Surrogate-model predictions

surrogate r²SCAN+rVV10 gives anti-Ruddlesden-Popper Ca₄P₂O(110) on top of rhombohedral Sr₂NI(101̄4) an ideal work of separation of 0.56 J m-2. surrogate r²SCAN+rVV10 predicts that MAX-phase Zr₂InN(0001) on top of cubic YPd₃(111) has an ideal work of separation of 3.72 J m-2. surrogate r²SCAN+rVV10 gives cubic SiC₂N₄(111) on top of cubic Mg₂Sn(111) an ideal work of separation of 1.05 J m-2. surrogate r²SCAN+rVV10 predicts that orthorhombic In₄Se₃(100) on top of cubic SrTiO₃(100) has an ideal work of separation of 0.85 J m-2. surrogate r²SCAN+rVV10 gives tetragonal Hf₂Ge(112) on top of hexagonal Hf₂S(0001) an ideal work of separation of 3.56 J m-2. surrogate r²SCAN+rVV10 predicts that Fd-3m ZrW2(100) on Cmcm InPO4(011) (remark: this method failed a lab check: work of separation) has an ideal work of separation of 2.86 J m-2. surrogate r²SCAN+rVV10 predicts that tetragonal Zr₂Ni(110) on top of cubic AuZn(111) has an ideal work of separation of 3.53 J m-2. surrogate r²SCAN+rVV10 predicts that orthorhombic AlInN₂(100) [wurtzite (11-20)] on top of tetragonal CuBSe₂(101) has an ideal work of separation of 1.42 J m-2.